compound  theory  result
TiCoSb(110) [F-43m] with an Al2O3(01-12) [R-3c] overlayer  ML-r2SCAN+rVV10 with HSE06 band edges  band offset VBM(Al2O3) − VBM(TiCoSb) -3.9 eV
C2 BaTi2O5(10-1) on C2/c V2Se9(110)  ML-r2SCAN+rVV10 with HSE06 band edges  band offset VBM(BaTi2O5) − VBM(V2Se9) -1.9 eV